Machine-learning estimates, not calculations

cubic BN, Cl_N-V_N complex by ML-predicted HSE06 (remark: shallow levels aren't counted) -> (+3/+2) level measured from the valence band maximum 2.45 eV
4H-SiC (space group P63mc), Mg on Si's site next to Si on C's site by ML-estimated HSE06 (remark: shallow levels aren't counted) -> position of the 0/-1 level above the VBM 1.39 eV
rhombohedral LaAlO3, complex of hafnium substituting for aluminum and a niobium atom occupying a lanthanum site by ML-HSE06 (remark: shallow levels aren't counted) -> E(0/-1) − E_VBM 5.23 eV
Hf0.5Zr0.5O2 in hafnia's polar orthorhombic form, with Hf and Zr in alternate (001) planes, complex of lanthanum on the hafnium site and a manganese atom occupying a hafnium site by ML-predicted HSE06 (remark: shallow levels aren't counted) -> position of the -1/-2 level above the VBM 2.05 eV
rutile GeO2, substitutional Zn on the Ge site and an interstitial F atom side by side by ML-estimated HSE06 (remark: shallow levels aren't counted) -> E(-1/-2) − E_VBM 1.67 eV
crystalline InGaZnO4, with Ga and Zn ordered in rows, tin at an indium site beside an indium atom occupying an oxygen site by ML-estimated HSE06 (remark: shallow levels aren't counted) -> thermodynamic charge transition level (+4/+2) from the valence band 1.44 eV
m-ZrO2, first-neighbour pair formed by Cd at a site normally held by Zr and an extra Be atom between lattice sites by surrogate HSE06 (remark: shallow levels aren't counted) -> 0/-2 ionization level above the VBM 4.79 eV
2H-WS2 (space group P63/mmc), Al_W-Ge_W pair by ML-estimated HSE06 (remark: shallow levels aren't counted) -> energy of the -2/-3 transition above the valence band top 0.92 eV
bulk 2H-MoS2, P atom occupying a Mo site next to a Si atom occupying a Mo site by ML-HSE06 (remark: shallow levels aren't counted) -> thermodynamic charge transition level (0/-1) from the valence band 0.24 eV
monoclinic HfO2, iron substituting for hafnium paired with substitutional tantalum on the hafnium sublattice by ML-predicted HSE06 (remark: shallow levels aren't counted) -> +1/0 level relative to the VBM 0.9 eV
2H-WSe2, Al_W-Ge_W pair by ML-estimated HSE06 (remark: shallow levels aren't counted) -> thermodynamic charge transition level (-1/-2) from the valence band 0.58 eV
diamond cubic Si, substitutional Bi atom paired with a vanadium interstitial by surrogate HSE06 (remark: shallow levels aren't counted) -> (+/0) level relative to the valence band maximum 0.81 eV
cubic BAs (space group F-43m), N on As's site next to interstitial K by ML-HSE06 (remark: shallow levels aren't counted) -> 0/-1 thermodynamic level (from VBM) 1.74 eV
θ-Al2O3 (space group C2/m), single C interstitial with Mg occupying one Al site as its nearest neighbour by ML-predicted HSE06 (remark: shallow levels aren't counted) -> location of ε(-2/-3) above the valence band edge 5.75 eV
β-Ga2O3 (space group C2/m), complex of substitutional La on the Ga sublattice and Mg substituting for Ga by ML-estimated HSE06 (remark: shallow levels aren't counted) -> thermodynamic +1/0 level above the valence band 0.63 eV
diamond, extra O atom between lattice sites and one F atom in an interstitial position side by side by ML-predicted HSE06 (remark: shallow levels aren't counted) -> ε(-1/-3) above the valence band maximum 5.11 eV
rock-salt MgO, Ga substituting for O directly beside S at a site normally held by O by ML-HSE06 (remark: shallow levels aren't counted) -> transition level above valence band (+3/+1) 2.4 eV
wurtzite AlN (space group P63mc), Si on Al's site next to Ta on Al's site by ML-estimated HSE06 (remark: shallow levels aren't counted) -> ε(+1/0) referenced to the valence band edge 4.77 eV
diamond-cubic Ge (space group Fd-3m), O_Ge substitution next to an yttrium atom occupying a germanium site by ML-predicted HSE06 (remark: shallow levels aren't counted) -> transition level above valence band (0/-1) 0.47 eV
cubic Sc2O3 (space group Ia-3), P on Sc's site next to W on Sc's site by ML-predicted HSE06 (remark: shallow levels aren't counted) -> thermodynamic -1/-2 level above the valence band 5.01 eV
alpha-quartz SiO2 (space group P3221), first-neighbour pair formed by Nb at a site normally held by Si and Nb at a site normally held by Si by estimated HSE06 (remark: shallow levels aren't counted) -> 0/-1 level relative to the VBM 5.82 eV
bixbyite In2O3, vacancy of In next to interstitial O by ML-HSE06 (remark: shallow levels aren't counted) -> transition level above valence band (+2/+1) 0.67 eV
wurtzite ZnO (space group P63mc), C_O-Ni_i complex by ML-predicted HSE06 (remark: shallow levels aren't counted) -> E(+1/0) − E_VBM 1.58 eV
orthorhombic Si2N2O, Ca on the Si site paired with a Cu atom occupying a Si site by estimated HSE06 (remark: shallow levels aren't counted) -> thermodynamic -4/-5 level above the valence band 4.65 eV